Properties predicted by machine learning for materials that may not exist (not simulated directly)

[ML-r2SCAN with spin–orbit coupling] ordered Si₀.₉Ge₀.₁ (P1̄): band gap Eg including spin-orbit coupling (r2SCAN) = 0.75 eV
[ML-r2SCAN meta-GGA] Sc₆InP₂Se₃ (C2/m): Fermi-level density of states = 0.364 per eV per atom
[ML-r2SCAN meta-GGA] Y₃CTe (Pm3̄m): reflectivity at 633 nm = 35.5 %
[ML-r2SCAN meta-GGA] TlAlSe₂ (Pm), at 300 K: percentage contribution of four-phonon processes to the scattering of heat-carrying phonons = 26.5